Machine-learning estimates, not calculations

Formula  Symmetry  System  Functional  Remark  Result
Si  -  Ga(i) with charge 0, diamond-cubic  estimated r2SCAN  -  hopping barrier for long-range diffusion 1.35 eV
wurtzite AlN  P63mc  Sn substituting for Al directly beside one Mn atom in place of a host Al atom  estimated HSE06  -  stabilization energy of the pair in Mn_Al(+2) + Sn_Al(+1) → Mn_Al–Sn_Al(+3) -1.05 eV
β-Si3N4  -  V_Si defect directly beside interstitial Li  estimated HSE06  -  binding energy with the Fermi level at the valence band's top 1.05 eV
4H-SiC  -  Au occupying one Si site in the first coordination shell of substitutional N on the C site  ML-predicted HSE06  shallow levels aren't counted  transition level for +1/0 relative to the VBM 0.24 eV
polar orthorhombic HfO2  -  Al replacing a Hf atom next to a Hf vacancy  ML-estimated HSE06  shallow levels aren't counted  charge transition level (-3/-5) below the conduction band minimum 3.84 eV
wurtzite GaN  -  nearest-neighbour pair of Ca occupying one Ga site and Ge on the Ga sublattice  ML-estimated HSE06  -  complex binding energy with E_F at the valence band's top 0.23 eV
Hf0.5Zr0.5O2 in hafnia's polar orthorhombic form, with Hf and Zr in alternate (001) planes  -  Bi interstitial [+3]  surrogate r2SCAN  -  hopping barrier for long-range diffusion 1.91 eV
corundum (Al2O3)  -  Sr in place of one Al atom paired with an extra, interstitial N atom  estimated HSE06  -  stabilization energy of the pair in Sr_Al(0) + N_i(+2) → Sr_Al–N_i(+2) 1.33 eV
anatase (TiO2)  -  Cl_O substitutional defect and interstitial Cr on neighbouring sites  ML-predicted HSE06  shallow levels aren't counted  (+5/+4) level measured from the valence band maximum 1.46 eV
α-quartz SiO2  -  interstitial Cu next to interstitial Fe  ML-predicted HSE06  shallow levels aren't counted  (+3/+2) level measured from the valence band maximum 0.79 eV
monoclinic ZrO2  -  Li_Zr-Nb_Zr complex  estimated HSE06  shallow levels aren't counted  -3/-4 ionization level above the VBM 5.07 eV
bulk hexagonal BN  -  Cr on interstitial sites in the +2 charge state  estimated r2SCAN  -  hopping barrier for long-range diffusion 0.5 eV